Surrogate-model predictions for materials that may not exist

| Compound | Theory | Remark | Result |
|---|---|---|---|
| junction between β-(In$_x$Ga$_{1-x}$)$_2$O$_3$ (x = 0.125) and β-(Al$_x$Ga$_{1-x}$)$_2$O$_3$ (x = 0.75), ($\bar{2}$01) orientation, at the in-plane lattice constant of β-Al$_{0.75}$Ga$_{1.25}$O$_3$ | an ML model of a dielectric-dependent hybrid with spin–orbit coupling | this method failed a lab check | conduction-band edge of β-Al$_{1.5}$Ga$_{0.5}$O$_3$ above that of β-In$_{0.25}$Ga$_{1.75}$O$_3$ 1.35 eV |
| junction between β-(Al$_x$Ga$_{1-x}$)$_2$O$_3$ (x = 0.25) and β-Al$_{1.25}$In$_{0.5}$Ga$_{0.25}$O$_3$, (010) orientation, at the in-plane lattice constant of β-In$_{0.25}$Ga$_{1.75}$O$_3$ | an ML model of a dielectric-dependent hybrid with spin–orbit coupling | this method failed a lab check | conduction-band edge of β-Al$_{1.25}$In$_{0.5}$Ga$_{0.25}$O$_3$ above that of β-Al$_{0.5}$Ga$_{1.5}$O$_3$ 0.02 eV |
| β-Al0.25In0.25Ga1.5O3/β-Al0.75In0.5Ga0.75O3 on β-Al0.5Ga1.5O3(010) | an ML model of a dielectric-dependent hybrid with spin–orbit coupling | this method failed a lab check | conduction-band edge of β-Al$_{0.75}$In$_{0.5}$Ga$_{0.75}$O$_3$ above that of β-Al$_{0.25}$In$_{0.25}$Ga$_{1.5}$O$_3$ -0.06 eV |
| junction between β-Al$_x$In$_{1-x}$GaO$_3$ (x = 0.75) and β-Al$_{0.5}$Lu$_{0.25}$Y$_{1.25}$O$_3$, (001) orientation, at the in-plane lattice constant of β-Al$_{1.25}$Ga$_{0.75}$O$_3$ | an ML model of a dielectric-dependent hybrid with spin–orbit coupling | this method failed a lab check | conduction-band edge of β-Al$_{0.5}$Lu$_{0.25}$Y$_{1.25}$O$_3$ above that of β-Al$_{0.75}$In$_{0.25}$GaO$_3$ 1.67 eV |
| junction between BaSn$_x$Ge$_{1-x}$O$_3$ (x = 0.5) and LaScO$_3$, (001) orientation, at the in-plane lattice constant of LaScO$_3$ | an ML model of a dielectric-dependent hybrid with spin–orbit coupling | this method failed a lab check | conduction-band edge of LaScO$_3$ above that of BaSn$_{0.5}$Ge$_{0.5}$O$_3$ 3.95 eV |
| junction between β-Al$_{1.5}$In$_{0.25}$Ga$_{0.25}$O$_3$ and β-AlIn$_x$Ga$_{1-x}$O$_3$ (x = 0.5), ($\bar{2}$01) orientation, at the in-plane lattice constant of β-Al$_{1.5}$In$_{0.5}$O$_3$ | an ML model of a dielectric-dependent hybrid with spin–orbit coupling | this method failed a lab check | conduction-band edge of β-AlIn$_{0.5}$Ga$_{0.5}$O$_3$ above that of β-Al$_{1.5}$In$_{0.25}$Ga$_{0.25}$O$_3$ -0.67 eV |
| junction between SrSnO$_3$ and Ba$_x$Pb$_{1-x}$SnO$_3$ (x = 0.5), (001) orientation, at the in-plane lattice constant of GdScO$_3$ | an ML model of a dielectric-dependent hybrid with spin–orbit coupling | this method failed a lab check | conduction-band edge of Ba$_{0.5}$Pb$_{0.5}$SnO$_3$ above that of SrSnO$_3$ -0.62 eV |
| junction between BaSn$_x$Ge$_{1-x}$O$_3$ (x = 0.5) and LaScO$_3$, (001) orientation, at the in-plane lattice constant of GdScO$_3$ | an ML model of a dielectric-dependent hybrid with spin–orbit coupling | this method failed a lab check | conduction-band edge of LaScO$_3$ above that of BaSn$_{0.5}$Ge$_{0.5}$O$_3$ 3.95 eV |
| β-Al1.5Ga0.5O3/β-Ga2O3 on β-Al0.5Ga1.5O3(001) | an ML model of a dielectric-dependent hybrid with spin–orbit coupling | this method failed a lab check | conduction-band edge of β-Ga$_2$O$_3$ above that of β-Al$_{1.5}$Ga$_{0.5}$O$_3$ -1.33 eV |
| junction between β-(Al$_x$Ga$_{1-x}$)$_2$O$_3$ (x = 0.625) and β-Ga$_2$O$_3$, (001) orientation, at the in-plane lattice constant of β-In$_{0.25}$Ga$_{1.75}$O$_3$ | an ML model of a dielectric-dependent hybrid with spin–orbit coupling | this method failed a lab check | conduction-band edge of β-Ga$_2$O$_3$ above that of β-Al$_{1.25}$Ga$_{0.75}$O$_3$ -1.07 eV |
| La0.5Bi0.5LuO3/KNb0.75Sb0.25O3 on SrTiO3(001) | an ML model of a dielectric-dependent hybrid with spin–orbit coupling | this method failed a lab check | conduction-band edge of KNb$_{0.75}$Sb$_{0.25}$O$_3$ above that of La$_{0.5}$Bi$_{0.5}$LuO$_3$ -1.92 eV |
| junction between β-Al$_{0.5}$In$_{0.25}$Ga$_{1.25}$O$_3$ and β-(Sc$_x$Lu$_{1-x}$)$_2$O$_3$ (x = 0.125), (010) orientation, at the in-plane lattice constant of β-In$_{0.75}$Lu$_{1.25}$O$_3$ | an ML model of a dielectric-dependent hybrid with spin–orbit coupling | this method failed a lab check | conduction-band edge of β-Sc$_{0.25}$Lu$_{1.75}$O$_3$ above that of β-Al$_{0.5}$In$_{0.25}$Ga$_{1.25}$O$_3$ 1.83 eV |
| junction between BaHf$_x$Ti$_{1-x}$O$_3$ (x = 0.25) and LaGa$_x$In$_{1-x}$O$_3$ (x = 0.5), (001) orientation, at the in-plane lattice constant of Sr$_{0.5}$Pb$_{0.5}$ZrO$_3$ | an ML model of a dielectric-dependent hybrid with spin–orbit coupling | this method failed a lab check | conduction-band edge of LaGa$_{0.5}$In$_{0.5}$O$_3$ above that of BaHf$_{0.25}$Ti$_{0.75}$O$_3$ 1.52 eV |
| junction between β-AlGaO$_3$ and β-Al$_{0.75}$In$_{0.5}$Ga$_{0.75}$O$_3$, ($\bar{2}$01) orientation, at the in-plane lattice constant of β-Ga$_2$O$_3$ | an ML model of a dielectric-dependent hybrid with spin–orbit coupling | this method failed a lab check | conduction-band edge of β-Al$_{0.75}$In$_{0.5}$Ga$_{0.75}$O$_3$ above that of β-AlGaO$_3$ -0.64 eV |
| junction between SrSnO$_3$ and SrTi$_x$Ge$_{1-x}$O$_3$ (x = 0.25), (001) orientation, at the in-plane lattice constant of SrTiO$_3$ | an ML model of a dielectric-dependent hybrid with spin–orbit coupling | this method failed a lab check | conduction-band edge of SrTi$_{0.25}$Ge$_{0.75}$O$_3$ above that of SrSnO$_3$ 0.26 eV |
| junction between β-(Al$_x$Ga$_{1-x}$)$_2$O$_3$ (x = 0.75) and β-(Al$_x$In$_{1-x}$)$_2$O$_3$ (x = 0.75), (010) orientation, at the in-plane lattice constant of β-AlIn$_{0.5}$Ga$_{0.5}$O$_3$ | an ML model of a dielectric-dependent hybrid with spin–orbit coupling | this method failed a lab check | conduction-band edge of β-Al$_{1.5}$In$_{0.5}$O$_3$ above that of β-Al$_{1.5}$Ga$_{0.5}$O$_3$ -0.59 eV |